Estimated by a model fitted to DFT

surrogate r²SCAN+rVV10 run on cubic SrTe(100)/cubic CsF(100) interface finished: work of separation per unit area = 0.45 J m⁻²
surrogate r²SCAN+rVV10 run on hexagonal AuSn(10-10)/hexagonal LaGa2(10-12) interface finished: work of separation per unit area = 2.07 J m⁻²